Estimated by a model fitted to DFT

monoclinic HfO2, La_Hf-O_i pair | ML-predicted HSE06 (remark: shallow levels aren't counted) | transition level above valence band (+1/0): 1.22 eV
4H-SiC in P63mc, complex of an extra Mn atom between lattice sites and F at an interstitial site at nearest-neighbour separation | ML-predicted HSE06 | pair binding energy (F_i(-1) + Mn_i(+1) → F_i–Mn_i(0)): 1.15 eV
theta-Al2O3, Mg in place of one Al atom paired with interstitial Cu | estimated HSE06 (remark: shallow levels aren't counted) | ε(0/-2) − E_V: 6.4 eV
α-quartz SiO2, nearest-neighbour configuration of the K interstitial and F occupying one O site | ML-predicted HSE06 | fixed-charge binding energy (q = 0): 1.78 eV
β-Ga2O3 in C2/m, #12, P substitutional on Ga paired with vanadium at an interstitial site | estimated HSE (remark: shallow levels aren't counted) | (5+/4+) defect level above the top of the valence band: 1.52 eV